Learned estimates of DFT results (not calculations):

When Hf5ZnIn4 (space group #123) is calculated with ML-r²SCAN, the ε_2 at 633 nm is 15.7.